Every entry in this file is a machine-learned estimate of what the listed functional would return, not a calculated or measured result. Some random noise has been added.

The interfacial segregation energy for a substitutional B atom where LaSi (FeB type) meets Ge(001) (remark: an idealized interface), according to estimated r2SCAN, is -0.4 eV.
The estimated r2SCAN value of the segregation energy per dopant atom for the amorphous Nb2O5/Si(001) heterointerface hosting Zn substituting for Si (remark: an idealized interface; a learned potential made the glass) is -1.48 eV.
If you need the segregation energy (negative when the best interface site is more stable than a site inside the semiconductor) for one Na atom in an interstitial position at the junction of ScCo and Si(110) (remark: an idealized interface), estimated r2SCAN gives -1.3 eV.
The estimated r2SCAN+rVV10 value of the relaxed adhesion energy (work per area to split the interface, minimized over which surface keeps the impurity) for calcite-type CaCO3(10-14) covered first with an amount of S equivalent to 1/4 ML and then with Rh(111) (remark: this method failed a lab check: a work of adhesion's change between two substrates) is 0.34 J/m².
We consider a film of Ir(001) on bixbyite-type Y2O3(110) with an amount of H equivalent to 0.90 ML at the interface (remark: this method failed a lab check: a work of adhesion's change between two substrates), for which the estimated r2SCAN+rVV10 relaxed work of separation (impurity left on the energetically preferred surface) is 1.11 J/m².
In this work, the film-substrate work of separation (including relaxation, with the impurity remaining on the surface where it is more stable) for the Sb(0001)-on-MnP-type NiSi(111) interface carrying 11.4 B atoms per square nanometre (remark: this method has passed no lab check, and failed one on pairs that react) at the estimated r2SCAN+rVV10 level is 0.84 J/m².
According to estimated HSE06, the neutral binding energy (referenced to the two isolated neutral defects, positive if pairing is favoured) for Al2O3 (C2/m) with an extra Na atom between lattice sites sitting right next to the Cl_O substitutional defect equals -0.2 eV.
Entry for interstitial Zr paired with one Ru atom in an interstitial position at nearest-neighbour distance in Ge: estimated HSE06 association energy (energy released on pairing, with all species neutral) = 1.5 eV.
